# Surrogate-model predictions for known or invented materials (not simulated directly)

Formula & Symmetry & Case & Functional & Remark & Result \\
\hline
YLuO3 & Pnma, No. 62 & (121)-oriented surface & ML-r²SCAN & - & ionization energy 5.90 eV \\
SrCaCu & C2/m, No. 12 & - & ML-r²SCAN & - & bulk modulus 19.4 GPa \\
KSbO2 & C2/c, No. 15 & F_O & ML-HSE06 & further charges may be stable & transition level above valence band (+1/0) 2.28 eV \\
LiGdSi(CN2)4 & I-4, No. 82 & - & ML-r2SCAN+rVV10 & - & estimated band gap 3.81 eV \\
Ba3Sr3Zr2Ti4Se3S15 & P-1, No. 2 & - & ML-G0W0 with spin-orbit coupling & - & estimated band gap 1.62 eV \\
MgCd3Be4Te8 & P-4, No. 81 & (103)-oriented surface & ML-r²SCAN & - & surface energy 0.37 J/m2 \\
fcc Ag(110)/palmierite-type Sr3V2O8(0001) stack & - & - & ML-r2SCAN+rVV10 with HSE06 band edges & this method failed a lab check & electron barrier 1.88 eV \\
Sc3CoBi & P2_1/m, No. 11 & - & ML-r²SCAN & - & energy of formation -0.44 eV/atom \\
K2Sb3VO11 & P1, No. 1 & - & ML-r²SCAN & - & energy of formation -1.88 eV/atom \\
ordered GaAs0.25P0.75 & P-43m, No. 215 & - & ML-r2SCAN, quasi-harmonic to first order & - & mean linear thermal expansion at 300 K by r2SCAN 5.6 10⁻⁶/K \\
NaNd3GeTe7 & P6_3, No. 173 & (11-20)-oriented surface & ML-r²SCAN & - & surface energy 0.51 J/m2 \\
Rb7Mn2I11 & P1, No. 1 & - & ML-r2SCAN+U & - & energy of formation -1.47 eV/atom \\
In2AlP3 & Cc & (101) surface, from the bulk band edges & ML-HSE06 & - & ionization energy 5.76 eV \\
Y2SeS2 & Ibca & (110) surface & ML-r²SCAN & - & ionization energy 5.82 eV \\
Be4GaAs3P4Se9S4 & P-1, No. 2 & (010)-oriented surface & ML-r²SCAN & - & ionization energy 5.88 eV \\
LaSc4Te6 & Cmcm, No. 63 & - & ML-r2SCAN+rVV10, quasi-harmonic to first order & - & mean linear thermal expansion at 300 K by r2SCAN 13.2 10⁻⁶/K \\
Mg2HfZrRh4 & P4/mmm & neutral Hf vacancy, Hf-rich & ML-r²SCAN & - & defect formation energy 4.28 eV \\
β-(AlxGa1−x)2O3 (x = 0.375)/β-Al0.5In0.25Ga1.25O3 heterostructure, coherently strained to (−201)-oriented β-Al1.25Ga0.75O3 & - & - & an ML model of a dielectric-dependent hybrid + spin-orbit coupling & this method failed a lab check & hole barrier from the first layer into the second -0.34 eV \\
a-TiO2-HfO2-Nb2O5 (molar ratio 47.8:41.1:11.1) & - & - & ML-r²SCAN & a learned potential made the glass & static dielectric constant 23.8 \\
Fr2TcF6 & P-3m1, No. 164 & - & ML-r2SCAN and HSE06 & - & static permittivity 6.33 \\
Pt7Cu/ZnTe(110) Schottky contact & - & - & ML-r²SCAN & - & interface energy 0.62 J/m² \\
ordered Na0.75Li2.25Se4 & Pm, No. 6 & - & ML-r²SCAN & - & electronic permittivity by r2SCAN 6.35 \\
trigonal MgBr2(0001)/tetragonal Bi2O2Se(101) stack, coincidence cell 3 & - & - & ML-r2SCAN+rVV10 with HSE06 band edges & - & valence offset (film less substrate) -3.24 eV \\
CsGdBi4ICl7 & P-1, No. 2 & - & ML-r2SCAN+rVV10 & - & estimated band gap 1.09 eV \\